Surrogate-model predictions

[ML-predicted r2SCAN+rVV10] Fm-3m HoS (100) deposited on Fm-3m CsF (100) (remark: this method failed a lab check: work of separation): work of separation per unit area = 0.55 J m⁻²
[ML-predicted r2SCAN+rVV10] P6_3/mmc Pt2B (0001) deposited on P6_3/mmc Ti3AlC2 (0001): work of separation per unit area = 5.98 J m⁻²
[ML-predicted r2SCAN+rVV10] Pm-3m HfIr3(111) on Pmmn Cu3Sn(100): work of separation per unit area = 3.98 J m⁻²
[ML-predicted r2SCAN+rVV10] Fm-3m Cu (100) deposited on F-43m InP (110) (remark: this method failed a lab check: work of separation): work of separation per unit area = 1.73 J m⁻²
[ML-predicted r2SCAN+rVV10] Fm-3m Ag (110) deposited on Pnma Nb2C (201): work of separation per unit area = 2.62 J m⁻²
[ML-predicted r2SCAN+rVV10] Pnnm PtGe2 (101) deposited on I4_1/amd HfSiO4 (100) (remark: this method failed a lab check: work of separation): work of separation per unit area = 0.79 J m⁻²
[ML-predicted r2SCAN+rVV10] Fm-3m YB12 (110) deposited on P6_3/mmc Ti2AlC (0001): work of separation per unit area = 5.47 J m⁻²
[ML-predicted r2SCAN+rVV10] P6_3mc CdBr2 (0001) [4H polytype] deposited on Immm CsS (101): work of separation per unit area = 0.19 J m⁻²
[ML-predicted r2SCAN+rVV10] Pm-3m TbZn (110) deposited on F-43m GaAs (110) (remark: this method failed a lab check: work of separation): work of separation per unit area = 1.84 J m⁻²
[ML-predicted r2SCAN+rVV10] Fm-3m Ir (110) deposited on Fm-3m PbTe (100) (remark: this method failed a lab check: work of separation): work of separation per unit area = 2.41 J m⁻²
[ML-predicted r2SCAN+rVV10] Pm-3m RuAl (110) deposited on Fd-3m MgSc2S4 (100) (remark: this method failed a lab check: work of separation): work of separation per unit area = 1.57 J m⁻²
[ML-predicted r2SCAN+rVV10] La(001) on NbB(010) (CrB structure) (remark: this method has passed no lab check, and failed one on pairs that react): interface separation energy = 2.85 J m⁻²
[ML-predicted r2SCAN+rVV10] P4mm PbTiO3 (100) deposited on R-3m TlErS2 (0001): work of separation per unit area = 0.28 J m⁻²
[ML-predicted r2SCAN+rVV10] Cmcm LaRh (010) deposited on P-3m1 ZrSe2 (0001) (remark: this method failed a lab check: work of separation): work of separation per unit area = 1.15 J m⁻²
[ML-predicted r2SCAN+rVV10] Pm-3m MgPd(111) on Pm-3m Ni3Ge(111): work of separation per unit area = 3.02 J m⁻²
[ML-predicted r2SCAN+rVV10] P4/nmm LaOCl(001) on P41212 TeO2(101): work of separation per unit area = 0.26 J m⁻²